Surrogate-model predictions

Crystal & Symmetry & System & Theory & Remark & Result \\
\hline
rhombohedral LaAlO3 & R-3c & Ca_Al-Na_Al complex & ML-HSE06 & shallow levels aren't counted & transition level for +2/+1 relative to the VBM 0.18 eV \\
α-Al2O3 & - & Al vacancy next to a vacancy left by a missing Al atom & ML-predicted HSE06 & shallow levels aren't counted & location of ε(-5/-6) above the valence band edge 2.99 eV \\
monoclinic ZrO2 & - & nearest-neighbor pair of a N_i interstitial and a Ba_Zr substitution & surrogate HSE06 & shallow levels aren't counted & +1/0 thermodynamic level (from VBM) 1.55 eV \\
β-Ga2O3 & C2/m & F replacing an O atom next to interstitial Cr & ML-predicted HSE06 & shallow levels aren't counted & (+4/+3) level measured from the valence band maximum 1.06 eV \\
α-quartz SiO2 & P3221 & single Al atom replacing Si as a nearest neighbour of the N-on-O substitution & ML-estimated HSE06 & shallow levels aren't counted & transition level above valence band (+3/+2) 0.53 eV \\
monoclinic HfO2 & - & In on Hf's site next to interstitial Fe & surrogate HSE06 & shallow levels aren't counted & transition level above valence band (+2/+1) 2.16 eV \\
wurtzite AlN & P63mc & Nb_Al-C_i complex & ML-HSE06 & shallow levels aren't counted & +3/+2 level relative to the VBM 0.64 eV \\
rutile TiO2 & - & V_O defect and an extra Cr atom between lattice sites side by side & ML-estimated HSE06 & shallow levels aren't counted & location of ε(+5/+4) above the valence band edge 1.42 eV \\
cubic diamond (C) & - & one Li atom in an interstitial position in the first coordination shell of an extra C atom between lattice sites & surrogate HSE06 & shallow levels aren't counted & (0/-1) level measured from the valence band maximum 3.43 eV \\
4H-SiC & P63mc & Ca on Si's site next to Si on C's site & surrogate HSE06 & shallow levels aren't counted & E(+3/+2) − E_VBM 0.34 eV \\
zinc-blende GaAs & - & complex of germanium in place of one gallium atom and hafnium replacing a gallium atom & ML-predicted HSE06 & shallow levels aren't counted & ε(+2/0) above the valence band maximum 1.33 eV \\
2H-MoS2 & - & lithium replacing a molybdenum atom paired with lithium in place of one molybdenum atom & estimated HSE06 & shallow levels aren't counted & -2/-3 level relative to the VBM 1.31 eV \\
HfZrO4 & Pc & carbon replacing a zirconium atom paired with fluorine substituting for oxygen, an ordered alloy & surrogate HSE06 & shallow levels aren't counted & position of the -3/-5 level above the VBM 5.11 eV \\
wurtzite GaN & - & nearest-neighbor pair of interstitial C and O replacing a N atom & ML-HSE06 & shallow levels aren't counted & ε(+3/+2) above the valence band maximum 0.36 eV \\
fluorite CaF2 & - & nearest-neighbour configuration of a single Lu atom replacing Ca and one S atom in place of a host F atom & ML-HSE06 & shallow levels aren't counted & thermodynamic charge transition level (+5/+4) from the valence band 0.43 eV \\
silicon & - & nearest-neighbour configuration of Se at a site normally held by Si and the Fe interstitial & surrogate HSE06 & shallow levels aren't counted & ε(+1/0) − E_V 0.76 eV \\
h-BN & P63/mmc & substitutional Li on the B sublattice paired with a Mn_i interstitial & ML-predicted HSE06 & shallow levels aren't counted & +2/+1 level relative to the VBM 0.18 eV \\
hexagonal La2O3 & P-3m1 & complex of an extra Na atom between lattice sites and C occupying one O site at nearest-neighbour separation & surrogate HSE06 & shallow levels aren't counted & +1/0 thermodynamic level (from VBM) 2.96 eV \\